Estimates for ideal, clean interfaces

| formula | functional | remark | result |
|---|---|---|---|
| L21 Co2FeAl(111)/hexagonal HfB2(11-20) junction | surrogate r2SCAN+rVV10 | - | ideal work of separation (W_sep) 4.4 J/m^2 |
| tetragonal MoO2(001)/tetragonal Sr4P2O(001) junction | surrogate r2SCAN+rVV10 | this method failed a lab check: work of separation | ideal work of separation (W_sep) 1.93 J/m^2 |
| P-31m Ta2N(10-10) on C2/m Ni3Sn4(100) | surrogate r2SCAN+rVV10 | - | ideal work of separation (W_sep) 3.5 J/m^2 |
| cubic NbO(100)/hexagonal TaSi2(0001) junction | surrogate r2SCAN+rVV10 | - | ideal work of separation (W_sep) 4.23 J/m^2 |
| film of Ta(110) on YB6(111) | surrogate r2SCAN+rVV10 | this method has passed no lab check, and failed one on pairs that react | separation work 4.38 J/m^2 |
| F-43m ZnTe(110) on Pnma GeS(001) | surrogate r2SCAN+rVV10 | - | ideal work of separation (W_sep) 0.26 J/m^2 |
| tetragonal WSi2(110)/hexagonal Zr3Al3C5(0001) junction | surrogate r2SCAN+rVV10 | - | ideal work of separation (W_sep) 2.9 J/m^2 |
| orthorhombic ZrGe2(010)/tetragonal SnO(001) junction | surrogate r2SCAN+rVV10 | this method failed a lab check: work of separation | ideal work of separation (W_sep) 1.39 J/m^2 |